At the ML-r2SCAN level, glassy silicon tantalum oxynitride (Si0.65Ta0.35O1.582N0.395) (remark: a learned potential made the glass) shows an energy of formation (E_form) of -2.47 eV per atom.
At the ML-r2SCAN+rVV10 level, Mg7Bi14As2Se28S5 (Ama2) shows an electron effective mass of 0.40 m₀.
At the ML-HSE06 + SOC level, the GaAs/GaAsSb (Sb content 43.75%) heterojunction, pseudomorphic on InP(001) (remark: this method failed a lab check) shows a hole barrier from GaAs into GaAs0.5625Sb0.4375 of -0.18 eV.
At the ML-r2SCAN level, Y4Pt3 (R-3) shows an estimated energy gap of 0.00 eV.
According to ML-r2SCAN+rVV10, C6H16Cl6N4S4Re (P-1) has an electron effective mass of 10.6 m₀.
At the ML-r2SCAN+rVV10 with HSE06 band edges level, a Fm-3m SrO (100)/F-43m DyNiSb (110) stack (remark: 4f levels left out) shows a hole barrier from SrO into DyNiSb of -3.46 eV.
According to ML-r2SCAN, amorphous Al67Si19Li14 oxide (remark: a learned potential made the glass) has a static relative permittivity of 7.38.
At the ML-r2SCAN level, Fe3Co3PtGa (P4/mmm) shows a shear modulus G of 86 GPa.
At the ML-r2SCAN+rVV10 level, the (011) surface of Sr6PN (Imma) shows a vacuum work function of 2.82 eV.
According to ML-r2SCAN, Ag7TaS6 (P2_13) has a shear modulus G of 11.2 GPa.
At the ML-r2SCAN+U+rVV10 level, V6O11 (P-1) shows a ΔEf of -2.50 eV per atom.
According to ML-r2SCAN, Zr8Sn2Sb (C2/m) has a ΔEf of -0.41 eV per atom.
At the ML-r2SCAN level, Rb2SiO3 (Cmcm) shows a static dielectric constant ε0 of 7.7.
At the ML-r2SCAN level, the (105) surface of RbClF (I4/mmm) (from the bulk band edges) shows an ionization potential of 6.25 eV.
At the ML-r2SCAN+rVV10 level, amorphous Al44La22Fe18Si16 oxide (remark: a learned potential made the glass) shows a Young's modulus of elasticity of 96 GPa.
At the ML-r2SCAN+rVV10 level, the FePS3 homobilayer (remark: this method failed a lab check) shows a W_sep of 0.269 J m⁻².
According to ML-r2SCAN, Cu6RuZn (Fm-3m) has a K0 of 170 GPa.
According to ML-r2SCAN, Li2CrF8 (C2/m) has an effective hole mass of 8.1 m₀.
At the ML-r2SCAN level, IrZn2Sb (P-1) shows a free-carrier plasma frequency of 3.31 eV.
At the ML-r2SCAN level, glassy Se0.29Sb0.25Te0.25As0.21 (remark: a learned potential made the glass) shows a static relative permittivity of 27.9.
According to ML-r2SCAN, La3Sc3Ti8Ge9 (Pmm2) has a shear modulus G of 61 GPa.
At the ML-r2SCAN level, MoPd4 (I4/m) shows an electron-phonon resistivity at 300 K of 30.0 micro-ohm cm.
According to ML-r2SCANh, Hf2SnGeO8 (F222) has a static dielectric constant ε0 of 16.2.
At the ML-r2SCAN+rVV10 level, Imma Zn2SnO4 (100) [spinel (110)] on top of Imma SiB3 (010) (remark: this method failed a lab check) shows an ideal work of separation of 3.13 J m⁻².